compound & space group & theory & result \\
\hline
Sn(CrO4)2 & P-3 & ML-hybrid DFT (HSE06) & estimated band gap 3.54 eV \\
hexagonal CdS(10-10)/tetragonal AgGaS2(110) interface & - & ML-r²SCAN+rVV10 with HSE06 band edges & valence offset (film less substrate) -0.35 eV \\